* Na2MgAlF7 in Imma: ML-DFT-r2SCAN hole density of states mass 14 m_e
* CaAg2PbBr6 (calcium silver lead bromide) in R-3: ML-r2SCAN+rVV10 hole density of states mass 6 m_e
* LiYEuH6 (lithium yttrium europium hydride) in P3: ML-DFT-r2SCAN hole density of states mass 18 m_e
* Rb2Ba3Ca3Al12W2O31 in P3m1: ML-DFT-r2SCAN hole density of states mass 5 m_e